| crystal | space group | case | functional | ionization potential [eV] |
|---|---|---|---|---|
| K$_2$InCl$_5$·H$_2$O(011) surface | Pnma | - | ML-DFT (r2SCAN) | 6.99 |
| barium nitride(111) surface | Ia$\bar{3}$ | - | ML-DFT (r2SCAN) | 1.70 |
| B$_2$Hg$_3$O$_6$(01$\bar{1}$5) surface | R$\bar{3}$c | - | ML-r²SCAN+rVV10 | 6.65 |
| CaBeO$_2$(31$\bar{1}$) surface | C2/m | - | ML-r²SCAN+rVV10 | 5.07 |
| YNbF6 | P63/mmc | (10-12) surface | ML-DFT (r2SCAN) | 4.52 |
| KAl(CN$_2$)$_2$(103) surface | P$\bar{4}$n2 | - | ML-DFT (r2SCAN) | 4.81 |
| Bi$_2$SeO$_2$(100) surface | P2$_1$/m | - | ML-r²SCAN+D4 | 5.01 |
| barium chloride(110) surface | Ibam | - | ML-r²SCAN+rVV10 | 7.17 |
| Bi2W3O12 | C2/c | (11-2) surface | ML-DFT (r2SCAN) | 7.59 |
| Ni$_2$Fe$_2$Ge$_2$O$_9$(01$\bar{1}$2) surface | P$\bar{3}$c1 | - | ML-DFT (r2SCAN) | 5.92 |
| Cs22KNaAs8 | P63/mmc | (10-10) surface | ML-r²SCAN+rVV10 | 1.68 |
| LiTl$_3$Th$_2$Te$_6$(001) surface | C2/m | - | ML-r²SCAN+rVV10 | 4.42 |